{"compound": "SrPdPtSn2", "space_group": "P4/nmm", "method": "ML-r2SCAN, from the Fermi surface", "directionally averaged Drude plasma energy [eV]": 4.7}